A fitted model's guesses for materials that may not exist (not first-principles results).

ML-r²SCAN on a learned potential's paths predicts that S hopping between interstitial positions in tetragonal Mg3BeS4 in I-42d (path: the easiest) has an E_mig of 0.47 eV.
ML-r²SCAN+rVV10 on a learned potential's paths gives O vacancy migration in rhombohedral BeZnO2 in R3 (ion charge: -2, path: the easiest) an E_mig of 1.39 eV.
ML-HSE06 on a learned potential's paths gives Ag vacancy migration in orthorhombic BaTbAgTe3 in Cmcm (ion charge: 1, path: the easiest) an E_mig of 1.41 eV.
ML-r²SCAN on a learned potential's paths predicts that F migration by the vacancy mechanism in Rb2TlSbF6 in P-1 (charge: -1, path: the easiest) has an E_mig of 0.16 eV.
ML-HSE06 on a learned potential's paths gives O vacancy migration in cubic Sr6SnO8 in Fm-3m (ion charge: -2, path: the easiest) an E_mig of 1.67 eV.
ML-HSE06 on a learned potential's paths gives O vacancy migration in cubic AcGd3O6 in Ia-3 (ion charge: -2, path: the easiest) an E_mig of 0.75 eV.
ML-r²SCAN+rVV10 on a learned potential's paths predicts that Tl migration by the vacancy mechanism in Tl2In3Br5 in C2/m (charge: 2, path: the easiest) has an E_mig of 0.69 eV.
ML-HSE06 on a learned potential's paths gives Ba vacancy migration in orthorhombic BaGeN2 in Pna2_1 (ion charge: 2, path: the easiest) an E_mig of 0.94 eV.
ML-r²SCAN on a learned potential's paths gives Ni hopping between interstitial positions in cubic NiSi in P2_13 (path: the easiest) an E_mig of 0.60 eV.
ML-r²SCAN on a learned potential's paths predicts that Sc hopping between interstitial positions in tetragonal ScRh4 in I4/m (path: the easiest) has an E_mig of 0.96 eV.
ML-r²SCAN on a learned potential's paths gives S vacancy migration in cubic La2Sn2S7 in Fd-3m (ion charge: -2, path: the easiest) an E_mig of 0.72 eV.
ML-r²SCAN on a learned potential's paths gives Ni hopping between interstitial positions in orthorhombic LaNi6Zn6 in Immm (path: the easiest) an E_mig of 0.50 eV.
ML-r²SCAN+rVV10 on a learned potential's paths predicts that Se vacancy migration in trigonal PuSe2S in P-3m1 (ion charge: -2, path: the easiest) has an E_mig of 0.75 eV.
ML-r²SCAN on a learned potential's paths gives Si hopping between interstitial positions in orthorhombic Ni3Zn2Si in Cmmm (path: the easiest) an E_mig of 0.60 eV.
ML-r²SCAN on a learned potential's paths predicts that O vacancy migration in tetragonal Ag2UO4 in I4/mmm (ion charge: -2, path: the easiest) has an E_mig of 0.51 eV.
ML-r²SCAN+rVV10 on a learned potential's paths gives Ru hopping between interstitial positions in hexagonal BaRu2P2 in P6_3/mmc (path: the easiest) an E_mig of 1.28 eV.
ML-r²SCAN on a learned potential's paths predicts that C vacancy migration in cubic RuC in Fm-3m (path: the easiest) has an E_mig of 1.92 eV.
ML-HSE06 on a learned potential's paths predicts that La hopping between interstitial positions in orthorhombic LaTaO4 in Pbca (ion charge: 2, path: the easiest) has an E_mig of 2.22 eV.
ML-r²SCAN+U on a learned potential's paths gives La vacancy migration in monoclinic LaMoO4 in C2/c (ion charge: 3, path: the easiest) an E_mig of 2.16 eV.
ML-r²SCAN+rVV10 on a learned potential's paths gives In migration by the vacancy mechanism in InSc3Se6 in P3121 (charge: 3, path: the easiest) an E_mig of 1.07 eV.
ML-r²SCAN on a learned potential's paths gives Zn vacancy migration in tetragonal Ti7Zn2B2PtN in P-42_1m (path: the easiest) an E_mig of 1.30 eV.
ML-r²SCAN on a learned potential's paths predicts that Pd vacancy migration in tetragonal Pd14ZnBi in P4/mmm (path: the easiest) has an E_mig of 0.84 eV.
ML-r²SCAN on a learned potential's paths gives U hopping between interstitial positions in monoclinic Fr2U3S8 in C2/m (ion charge: 2, path: the easiest) an E_mig of 1.28 eV.
ML-HSE06 on a learned potential's paths gives Cu vacancy migration in monoclinic Cu(NbO3)2 in P2_1/c (ion charge: 2, path: the easiest) an E_mig of 1.31 eV.
ML-r²SCAN on a learned potential's paths gives Te vacancy migration in rhombohedral BiScTe3 in R3c (ion charge: -2, path: the easiest) an E_mig of 0.90 eV.
ML-r²SCAN on a learned potential's paths predicts that O vacancy migration in orthorhombic NbAsO4 in Pnna (ion charge: -2, path: the easiest) has an E_mig of 0.68 eV.
ML-r²SCAN on a learned potential's paths predicts that S hopping between interstitial positions in monoclinic CuNiS4 in P2_1/c (path: the easiest) has an E_mig of 0.46 eV.
ML-r²SCAN on a learned potential's paths gives H migration by the vacancy mechanism in YH2 in P6/mmm (path: the easiest) an E_mig of 0.97 eV.
ML-HSE06 on a learned potential's paths predicts that O vacancy migration in tetragonal Pb4HfSi3O12 in I4mm (ion charge: -2, path: the easiest) has an E_mig of 0.56 eV.
ML-HSE06 on a learned potential's paths predicts that Bi hopping between interstitial positions in monoclinic Y5BiP6 in C2/m (ion charge: 3, path: the easiest) has an E_mig of 0.92 eV.
ML-HSE06 on a learned potential's paths predicts that O vacancy migration in monoclinic C16H14N4O in P2_1 (ion charge: -2, path: the easiest) has an E_mig of 1.31 eV.
ML-HSE06 on a learned potential's paths predicts that Hf vacancy migration in trigonal Zn3HfTi2N6 in P31m (ion charge: 3, path: the easiest) has an E_mig of 2.53 eV.